Estimated by a model fitted to DFT

| compound | theory | work of separation [J/m²] |
|---|---|---|
| film of hexagonal Zn(0001) on hexagonal Ru7B3(11-20) | ML-predicted r2SCAN+rVV10 | 3.6 |
| film of cubic TiIr3(110) on orthorhombic V3B4(001) | ML-predicted r2SCAN+rVV10 | 5.32 |